Neural-network predictions for real and hypothetical materials

Task: estimate the ML-HSE result for Y$_3$SbAs$_2$ [Immm, orthorhombic].
Answer: estimated band gap 0.00 eV

Task: estimate the ML model of a dielectric-dependent hybrid with spin–orbit coupling result for the β-Al$_{0.25}$In$_{0.25}$Ga$_{1.5}$O$_3$/β-Al$_{1.5}$In$_{0.5}$O$_3$ heterojunction on β-Al$_{0.25}$In$_{0.25}$Ga$_{1.5}$O$_3$(010) (remark: this method failed a lab check).
Answer: hole barrier from the first layer into the second 0.26 eV

Task: estimate the ML-r²SCAN result for a-GeTeSe (atomic ratio Ge:Te:Se = 19:25:56) (remark: a learned potential made the glass).
Answer: static dielectric constant 12.0

Q: What does ML-r²SCAN+rVV10 give for BaBr2·4H2O [P21/c]?
A: The mean electron mass is 0.40 m_e.

Task: estimate the ML-HSE result for Cs$_2$Ce$_2$Bi$_2$S [I4/mmm, tetragonal].
Answer: estimated band gap 0.16 eV

Task: estimate the ML-r²SCAN result for a (100)-oriented surface of HfMn$_2$Cr$_2$Fe [P2$_1$/m, monoclinic].
Answer: work function 3.88 eV

Task: estimate the ML-r²SCAN+U result for CsPO$_3$ [Cmce, orthorhombic] (remark: without LO-TO splitting).
Answer: top optical phonon 1272 cm-1

Task: estimate the ML-r²SCAN result for K$_4$Na$_6$P$_5$H$_5$ [P2$_1$, monoclinic].
Answer: estimated band gap 1.62 eV

Q: What does ML-r²SCAN give for TiVRh4 [Pmmm]?
A: The plasma energy in r2SCAN is 4.23 eV.

Q: What does ML-r²SCAN give for Hg$_2$CuF$_6$ [P2$_1$3, cubic]?
A: The estimated band gap is 0.87 eV.

Task: estimate the ML-r²SCAN result for CsNaZn$_2$P$_2$ [P$\bar{3}$m1, trigonal].
Answer: bulk modulus 42.2 GPa

Q: What does ML-r²SCAN give for SrCu$_2$Ag [R3m, rhombohedral]?
A: The bulk modulus is 54 GPa.

Task: estimate the ML-HSE06 with spin–orbit coupling result for the Ge/GaAs$_{0.8125}$P$_{0.1875}$ heterojunction on GaAs(001) (remark: this method failed a lab check).
Answer: hole barrier from the first layer into the second 0.62 eV

Task: estimate the ML-r²SCAN result for a-HfO$_2$ covered by Al$_3$Ti (remark: a learned potential made the glass; this method failed a lab check).
Answer: effective work function 3.49 eV

Task: estimate the ML-r²SCAN result for NiWB metallic glass (atomic ratio Ni:W:B = 43:42:15) (remark: a learned potential made the glass; the modulus is about 15% above a fully relaxed glass's).
Answer: Young's modulus 198 GPa

Task: estimate the ML-r²SCAN with HSE06 band edges result for MoNi$_4$ on top of In$_2$AsP(001) (remark: this method failed a lab check).
Answer: electron barrier 0.02 eV

Q: What does ML-r²SCAN give for a single barium impurity atom in Al?
A: The heat of solution from its element is 3.25 eV.

Task: estimate the ML-r²SCAN result for AgLa$_3$ [Pmmm, orthorhombic].
Answer: plasma frequency 3.10 eV

Q: What does ML-optB86b-vdW give for KTlO [C2/m, monoclinic]?
A: The estimated band gap is 1.21 eV.

Q: What does ML-r²SCAN+rVV10 with HSE06 band edges give for the Co(0001)/1L phosphorene junction (remark: this method failed a lab check)?
A: The electron barrier is 0.57 eV.

Task: estimate the ML-r²SCAN with HSE06 band edges result for LaOs$_2$ on top of α-Ga$_2$O$_3$(0001) (remark: this method failed a lab check).
Answer: electron barrier 0.27 eV

Q: What does ML-HSE06 with spin–orbit coupling give for In0.1875Ga0.8125As/In0.1875Ga0.8125As0.625P0.375 on In0.3125Ga0.6875As(110) (remark: this method failed a lab check)?
A: The hole barrier from the first layer into the second is 0.10 eV.

Task: estimate the ML-r²SCAN result for amorphous SiO2/HfO2 with an oxide layer of 50% Lu and 50% V (remark: a learned potential made the glass; this method failed a lab check; the HfO2 is largely crystalline).
Answer: threshold shift -0.120 V

Q: What does ML-HSE give for BaCuAlF$_7$ [C2/c, monoclinic]?
A: The estimated band gap is 5.13 eV.